Machine-learning estimates, not calculations

We ran ML-predicted r2SCAN+rVV10 on Ni(111) on ZrO2(110) (polar orthorhombic hafnia structure) (remark: this method failed a lab check: a work of adhesion's change between two substrates) and found that its work of separation is 1.8 J/m². When the cubic Pt (100)/cubic Co2FeAl (111) interface is calculated with ML-predicted r2SCAN+rVV10, the work of separation is 4.7 J/m². We ran ML-predicted r2SCAN+rVV10 on the Y (0001)–LaGaO3 (120) (orthorhombic perovskite structure) interface (remark: this method failed a lab check: a work of adhesion's change between two substrates) and found that its work of separation is 2.9 J/m². When the monoclinic CoGe (001)/orthorhombic CuSe2 (010) interface is calculated with ML-predicted r2SCAN+rVV10, the work of separation is 2 J/m².